Properties predicted by machine learning for known or invented materials (not calculations).

Sr6As2C6I (space group P-1, No. 2) by ML-HSE06 → predicted energy band gap 0.8 eV
InHg2NaS4 (space group C2/c, No. 15) by ML-GW (G₀W₀@HSE06) → predicted energy band gap 2.7 eV
AgCu7Ga8Sr8S24 (space group P1, No. 1) by ML-HSE06 → predicted energy band gap 2.6 eV
VMg2SeO6 (space group P21/c, No. 14) by ML-HSE06 → predicted energy band gap 2.6 eV
Ni2Co3O8 (space group P-1) by ML-HSE06 → predicted energy band gap 1.5 eV
TlCu2PSe3 (space group P213) by ML-HSE06+D3 → predicted energy band gap 2.0 eV
Tb3ThAs9S2O18 (space group P-1) by ML-HSE06 (remark: 4f levels left out) → predicted energy band gap 3.1 eV
Nb2Be4O9 (space group P21/c, No. 14) by ML-HSE06 → predicted energy band gap 4.9 eV
SrXeF8 (space group P422) by ML-HSE06 → predicted energy band gap 4.4 eV
ordered Cs1.5K0.5TlCl3 (space group C2/m, No. 12) by ML-HSE06 → predicted energy band gap 4.9 eV
K2GaNH2F4 (space group P21, No. 4) by ML-HSE06 → predicted energy band gap 6.1 eV
AlNpCsS4 (space group P21/m, No. 11) by ML-HSE06 → predicted energy band gap 2.0 eV
Mn4PbS8 (space group Fdd2) by ML-HSE06 → predicted energy band gap 0.2 eV
Hf12H30P2O7 (space group R3, No. 146) by ML-HSE06 → predicted energy band gap 1.8 eV
Ca2SrTe3 (space group Immm, No. 71) by ML-HSE06 → predicted energy band gap 2.3 eV
Hg2ZnO2 (space group Cmc21, No. 36) by ML-HSE06 → predicted energy band gap 1.6 eV